RaAg2SiS4 (space group I222) by ML-r2SCAN → electronic band gap at the r2SCAN level without SOC 1.43 eV
Th2Ir3Al (space group R-3m) by ML-r2SCAN → solar absorptance of an opaque sample 41.7 %
79.8HfO2-9.3La2O3-10.9TiO2 glass (mol%) by ML-r²SCAN+rVV10 (remark: a learned potential made the glass) → average bond length d_avg 2.170 Å
Mg2CuSe3 (space group I-4m2) by ML-r²SCAN+rVV10 → D_calc 4.01 g/cm³
YGe2Zn2 (space group I4/mmm) by ML-r2SCAN → C66 26.3 GPa
CoSbS2 (space group R-3m) by ML-r2SCAN → atomization energy per atom 3.64 eV per atom
PdSnSe (space group Pc) by ML-r2SCAN → highest electromechanical coupling k² in the thickness-shear mode 0.6 %
Hf2Pt3Pd (space group R-3m) by ML-r2SCAN → C12 151 GPa
InCrS3 (space group Cmc21) by ML-r²SCAN+rVV10 and PBEsol+U → refr. index 3.03
LaSn3 (space group P4mm) by ML-r2SCAN → minimum unscreened plasma energy over polarizations 4.23 eV
CsPO3 (space group I-4) by ML-r2SCAN → estimated minimum direct energy gap 5.97 eV
MnIn2I4 (space group I-42m) by ML-r²SCAN+U shifted to the HSE06 gap → index of refraction at 589 nm 2.51